Surrogate-model predictions

ML-estimated r2SCAN+rVV10 run on Sc(0001) on a K-terminated KMgF3(001) substrate (remark: this method failed a lab check: a work of adhesion's change between two substrates) finished: interfacial work of separation = 0.59 J/m^2
ML-estimated r2SCAN+rVV10 run on orthorhombic TiGe2(010) on tetragonal IrO2(100) finished: interfacial work of separation = 3.81 J/m^2
ML-estimated r2SCAN+rVV10 run on orthorhombic ZrTe5(021) on orthorhombic CuSe2(001) finished: interfacial work of separation = 0.27 J/m^2
ML-estimated r2SCAN+rVV10 run on P6422 TaSi2(10-10) on I-42d CuInSe2(110) (remark: this method failed a lab check: work of separation) finished: interfacial work of separation = 1.71 J/m^2
ML-estimated r2SCAN+rVV10 run on hexagonal Tc(0001) on cubic ZrC(100) finished: interfacial work of separation = 3.36 J/m^2
ML-estimated r2SCAN+rVV10 run on cubic CoAl(100) on trigonal GeO2(01-11) (remark: this method failed a lab check: work of separation) finished: interfacial work of separation = 3.06 J/m^2
ML-estimated r2SCAN+rVV10 run on cubic Ta(110) on cubic K2SiF6(110) (remark: this method failed a lab check: work of separation) finished: interfacial work of separation = 0.43 J/m^2
ML-estimated r2SCAN+rVV10 run on Ca(111) on a ZrN(001) substrate (remark: this method has passed no lab check, and failed one on pairs that react) finished: interfacial work of separation = 1.37 J/m^2